Predictions of a model fitted to DFT for real and hypothetical materials (not calculations).

* α-chromium, dilute Au impurity: ML-DFT (r2SCAN) impurity solution energy relative to its pure element 1.01 eV
* amorphous Ge19Si4S77 (at.%): ML-r2SCAN+D3 (remark: a learned potential made the glass) estimated electronic gap not counting tail states 2.49 eV
* Pt3Si in contact with Ge (100): ML-DFT (r2SCAN) specific interfacial energy 0.08 J m⁻²
* magnesium aluminate (MgAl2O4) [No. 227], O(i) center: ML-hybrid DFT (HSE06) (remark: further charges may be stable) transition level ε(+1/0) measured from the VBM 1.07 eV
* strontium pyrovanadate (Sr2V2O7) [No. 12], vacancy-mediated Sr self-diffusion, ion charge: 2, path: the easiest: ML-r2SCAN+U on a learned potential's paths activation barrier for hopping 1.04 eV
* R3m RbIO3(11-20) on Pm-3m LaAlO3(110): ML-r2SCAN+rVV10 with HSE06 band edges valence band offset (RbIO3 relative to LaAlO3) -0.50 eV
* Ba9NaCu8O19 [No. 166]: ML-DFT (r2SCAN) (remark: without LO-TO splitting) maximum zone-center phonon frequency (no LO-TO splitting) 681 cm-1
* amorphous W53Ta47 oxide: ML-r2SCAN+rVV10 (remark: a learned potential made the glass) mass density (ρ) 6.15 g/cm^3
* SrAg3Ga2 [No. 12]: ML-DFT (r2SCAN) Drude plasma frequency 4.13 eV
* hexagonal InGaO3 (0001)/tetragonal SnF4 (001), fit 2: ML-r2SCAN+rVV10 with HSE06 band edges valence band offset (InGaO3 relative to SnF4) 3.63 eV
* YCrFeGe2 [I-4m2]: ML-DFT (r2SCAN) heat of formation -0.46 eV per atom
* K2Mn(CO3)2(O2) [No. 2], evaluated at temperature T = 300 K: ML-r2SCAN+U isotopically pure lattice thermal conductivity 1.93 W/m·K
* UOIBr [No. 139]: ML-DFT (r2SCAN) total (electronic + ionic) dielectric constant 16.4
* YTiW2O8 [P2/c]: ML-r2SCAN+U bulk modulus B0 169 GPa
* BaZn2Al5 [No. 71]: ML-DFT (r2SCAN) estimated bandgap 0.00 eV
* Cd3In2O6 [I4/mmm], neutral Cd vacancy, Cd-rich: ML-DFT (r2SCAN) defect formation energy 4.57 eV
* amorphous C44B22H21N13 (density 2.820 g/cm³): ML-r2SCAN+rVV10 (remark: a learned potential made the glass) E 486 GPa
* trigonal La2O3 (0001)/monoclinic HgCdO2 (100): ML-r2SCAN+rVV10 with HSE06 band edges valence band offset (La2O3 relative to HgCdO2) -0.08 eV
* TmAcO3 [Pnma]: ML-DFT (r2SCAN) total (electronic + ionic) dielectric constant 33.2
* molybdenum (Mo) [No. 229], dilute Pt impurity: ML-DFT (r2SCAN) impurity solution energy relative to its pure element 0.33 eV
* Zn2SnSe4 [I-4], Sm on Zn's site: ML-hybrid DFT (HSE06) (remark: further charges may be stable; 4f levels left out) transition level ε(+1/0) measured from the VBM 1.69 eV
* ML BiOBr/MoSi2 (110): ML-r2SCAN+rVV10 with HSE06 band edges (remark: this method failed a lab check) Schottky barrier to the conduction band -0.59 eV
* ScMnReSi [No. 216]: ML-DFT (r2SCAN) heat of formation -0.18 eV per atom
* amorphous Ge0.77Mg0.23O1.42N0.23: ML-DFT (r2SCAN) (remark: a learned potential made the glass) energy of formation -2.02 eV per atom